Surrogate-model predictions

surrogate r2SCAN+rVV10 predicts that Fd-3m LaRh2(111) on Pm-3m ScPd3(111) has a work of separation of 3.04 J m⁻².

surrogate r2SCAN+rVV10 gives I41/a SrMoO4(001) on P21/m HfSe3(001) a work of separation of 0.27 J m⁻².

surrogate r2SCAN+rVV10 gives P6/mmm MgB2(10-11) on P6222 CrSi2(10-10) (remark: this method failed a lab check: work of separation) a work of separation of 3.25 J m⁻².

surrogate r2SCAN+rVV10 predicts that Hf₃Ge₂ (110) (P4/mbm) on top of Zr₂Se (110) (Pnnm) has a work of separation of 3.21 J m⁻².

surrogate r2SCAN+rVV10 gives AlTi₄N₃ (0001) (P6₃/mmc) on top of silicon (111) (Fd-3m) (remark: this method failed a lab check: work of separation) a work of separation of 4.03 J m⁻².

surrogate r2SCAN+rVV10 gives Pnma Pt2Ge3(100) on Cmcm CaTi2O4(010) a work of separation of 2.09 J m⁻².

surrogate r2SCAN+rVV10 predicts that P63/mmc Zr(10-10) on P63/mmc AuSn(10-11) has a work of separation of 3.05 J m⁻².

surrogate r2SCAN+rVV10 predicts that I41/a CaMoO4(001) on P21/c La2SiO5(100) has a work of separation of 0.8 J m⁻².

surrogate r2SCAN+rVV10 gives tellurium (10-10) (P3₁21) on top of rubidium fluoride (100) (Fm-3m) a work of separation of 0.2 J m⁻².

surrogate r2SCAN+rVV10 gives the titanium disilicide (001) (C54 structure)–magnesium (0001) interface (remark: this method has passed no lab check, and failed one on pairs that react) a work of separation of 1.69 J m⁻².

surrogate r2SCAN+rVV10 gives R32 Ni3S2(10-11) on Immm Nb3B4(001) a work of separation of 3.29 J m⁻².

surrogate r2SCAN+rVV10 predicts that YGa₂ (10-11) (P6/mmm) on top of niobium diboride (10-11) (P6/mmm) has a work of separation of 2.2 J m⁻².